Rough figures, taken from calculations and perturbed at random

formula; case; functional; association energy ((N(O)–Si(Hf))⁻¹ formed from N(O)⁻¹ + Si(Hf)⁰, positive = bound) [eV]
ferroelectric orthorhombic hafnia; N replacing O next to Si replacing Hf; approximate HSE06; 0.12